Machine-learning estimates for real and hypothetical materials (not simulated directly)

ML-r2SCAN predicts that DyZn9Ca2 intermetallic in #123 has an interband ε_2 at 3 eV of 9.1.

ML-r2SCAN predicts that Mn5Ga7Ni3SnPt2 in #1 has an interband ε_2 at 3 eV of 13.9.

ML-r2SCAN predicts that Mg2Pd6B in P4/mmm has an interband ε_2 at 3 eV of 9.2.

ML-r2SCAN predicts that Ca2Au4Ti5 intermetallic in #69 has an interband ε_2 at 3 eV of 10.2.

ML-r2SCAN predicts that BaNb6Ga2Ag4Ir in #119 has an interband ε_2 at 3 eV of 15.8.

ML-r2SCAN gives ScTi2Co4Sn4 intermetallic in #71 an interband ε_2 at 3 eV of 16.7.

ML-r2SCAN predicts that Sc3Pd2Zn4 intermetallic in #71 has an interband ε_2 at 3 eV of 9.0.

ML-r2SCAN+rVV10 predicts that Y8GeSe4Po3 in #166 has an interband ε_2 at 3 eV of 5.60.

ML-r2SCAN predicts that the hafnium indium arsenide Hf2InAs in #160 has an interband ε_2 at 3 eV of 15.0.

ML-r2SCAN gives ScZn2Ga in Ama2 an interband ε_2 at 3 eV of 15.0.

ML-r2SCAN gives the ruthenium copper germanide Ru2CuGe in #69 an interband ε_2 at 3 eV of 15.7.

ML-r2SCAN predicts that Hf5Ti4Cr intermetallic in #123 has an interband ε_2 at 3 eV of 14.3.

ML-r2SCAN gives LaSc5Zn4 intermetallic in #123 an interband ε_2 at 3 eV of 10.4.

ML-r2SCAN predicts that Ba4Zn6Cu4AgPd8Pt8 in #71 has an interband ε_2 at 3 eV of 11.5.

ML-r2SCAN gives Pt2BeSi in Pmn21 an interband ε_2 at 3 eV of 14.5.

ML-r2SCAN+rVV10 gives PbBi3 intermetallic in #166 an interband ε_2 at 3 eV of 12.1.